Surrogate-model predictions

At the ML-estimated r2SCAN level, Nb migration by the interstitial mechanism in Al2O3 [R-3c] (corundum, charge +3) shows a hopping barrier for long-range diffusion of 3.47 eV.